# Surrogate-model predictions for materials that may not exist (not simulated directly)

[an ML model of a dielectric-dependent hybrid+SOC] β-Al0.5In0.5GaO3/β-Al0.25In0.25Ga1.5O3 on β-In0.25Ga1.75O3(010) (remark: this method failed a lab check): ΔEc (second layer relative to the first layer) = 0.06 eV
[an ML model of a dielectric-dependent hybrid+SOC] LaGaO3/YLuO3 interface on a (001) BiScO3 substrate (remark: this method failed a lab check): ΔEc (second layer relative to the first layer) = 1.34 eV
[an ML model of a dielectric-dependent hybrid+SOC] KTaO3/Ba0.5Pb0.5SnO3 interface on a (001) PbSnO3 substrate (remark: this method failed a lab check): ΔEc (second layer relative to the first layer) = -0.51 eV
[an ML model of a dielectric-dependent hybrid+SOC] Sr0.5Pb0.5TiO3/K0.5Ag0.5Ta0.5Nb0.5Te3 interface on a (001) BiScO3 substrate (remark: this method failed a lab check): ΔEc (second layer relative to the first layer) = 0.01 eV
[an ML model of a dielectric-dependent hybrid+SOC] PbTiO3/CaTiO3 interface on a (001) Sr0.5Pb0.5TiO3 substrate (remark: this method failed a lab check): ΔEc (second layer relative to the first layer) = 0.30 eV
[an ML model of a dielectric-dependent hybrid+SOC] Sr0.5Pb0.5TiO3/NaSbO3 interface on a (001) La0.5Y0.5AlO3 substrate (remark: this method failed a lab check): ΔEc (second layer relative to the first layer) = -0.71 eV
[an ML model of a dielectric-dependent hybrid+SOC] β-Al0.75In0.5Ga0.75O3/β-(In0.125Ga0.875)2O3 interface on a (001) β-Al0.5Ga1.5O3 substrate (remark: this method failed a lab check): ΔEc (second layer relative to the first layer) = -0.18 eV
[an ML model of a dielectric-dependent hybrid+SOC] SrSn0.75Ti0.25O3/PbZrO3 interface on a (001) La0.5Bi0.5InO3 substrate (remark: this method failed a lab check): ΔEc (second layer relative to the first layer) = -0.27 eV
[an ML model of a dielectric-dependent hybrid+SOC] Y0.5Bi0.5LuO3/LaScO3 interface on a (001) LaAlO3 substrate (remark: this method failed a lab check): ΔEc (second layer relative to the first layer) = 0.87 eV
[an ML model of a dielectric-dependent hybrid+SOC] SrHf0.5Ti0.5O3/La0.5Bi0.5AlO3 on BiScO3(001) (remark: this method failed a lab check): ΔEc (second layer relative to the first layer) = -0.24 eV
[an ML model of a dielectric-dependent hybrid+SOC] K0.5Na0.5TaO3/PbSnO3 interface on a (001) GdScO3 substrate (remark: this method failed a lab check): ΔEc (second layer relative to the first layer) = -0.09 eV
[an ML model of a dielectric-dependent hybrid+SOC] β-In0.25Ga1.75O3/β-Al1.5Ga0.5O3 on β-In0.25Ga1.75O3(−201) (remark: this method failed a lab check): ΔEc (second layer relative to the first layer) = 1.15 eV
[an ML model of a dielectric-dependent hybrid+SOC] Ba0.5Sr0.5TiO3/La0.5Y0.5ScO3 interface on a (001) CaHf0.75Ti0.25O3 substrate (remark: this method failed a lab check): ΔEc (second layer relative to the first layer) = 2.79 eV
[an ML model of a dielectric-dependent hybrid+SOC] β-(Al0.125Ga0.875)2O3/β-Ga2O3 interface on a (010) β-Ga2O3 substrate (remark: this method failed a lab check): ΔEc (second layer relative to the first layer) = -0.24 eV
[an ML model of a dielectric-dependent hybrid+SOC] BaZrO3/SrSnO3 interface on a (001) Ba0.5Sr0.5TiO3 substrate (remark: this method failed a lab check): ΔEc (second layer relative to the first layer) = -1.07 eV
[an ML model of a dielectric-dependent hybrid+SOC] La0.5Y0.5ScO3/LaLuO3 interface on a (001) Ba0.5Sr0.5TiO3 substrate (remark: this method failed a lab check): ΔEc (second layer relative to the first layer) = 0.60 eV
[an ML model of a dielectric-dependent hybrid+SOC] BiAl0.75Sc0.25O3/NaSbO3 interface on a (001) Na0.5Ag0.5Ta0.5Nb0.5O3 substrate (remark: this method failed a lab check): ΔEc (second layer relative to the first layer) = -1.20 eV
[an ML model of a dielectric-dependent hybrid+SOC] CaSnO3/K0.5Ag0.5Ta0.75Sb0.25O3 interface on a (001) NdGaO3 substrate (remark: this method failed a lab check): ΔEc (second layer relative to the first layer) = -0.70 eV
[an ML model of a dielectric-dependent hybrid+SOC] β-(Al0.75Ga0.25)2O3/β-AlGaO3 interface on a (001) β-Al1.25In0.25Ga0.5O3 substrate (remark: this method failed a lab check): ΔEc (second layer relative to the first layer) = -0.39 eV
[an ML model of a dielectric-dependent hybrid+SOC] β-Ga2O3/β-(Al0.125Ga0.875)2O3 interface on a (010) β-AlIn0.25Ga0.75O3 substrate (remark: this method failed a lab check): ΔEc (second layer relative to the first layer) = 0.25 eV
[an ML model of a dielectric-dependent hybrid+SOC] PbHfO3/YGaO3 interface on a (001) SrSnO3 substrate (remark: this method failed a lab check): ΔEc (second layer relative to the first layer) = 1.23 eV
[an ML model of a dielectric-dependent hybrid+SOC] β-Al0.5In0.5GaO3/β-Al0.5In0.25Ga1.25O3 interface on a (001) β-AlIn0.25Ga0.75O3 substrate (remark: this method failed a lab check): ΔEc (second layer relative to the first layer) = 0.26 eV
[an ML model of a dielectric-dependent hybrid+SOC] β-Al0.25In0.5Ga1.25O3/β-Ga2O3 interface on a (001) β-In0.25Ga1.75O3 substrate (remark: this method failed a lab check): ΔEc (second layer relative to the first layer) = 0.09 eV
[an ML model of a dielectric-dependent hybrid+SOC] Ba0.5Pb0.5TiO3/SrSnO3 interface on a (001) KNbO3 substrate (remark: this method failed a lab check): ΔEc (second layer relative to the first layer) = 0.39 eV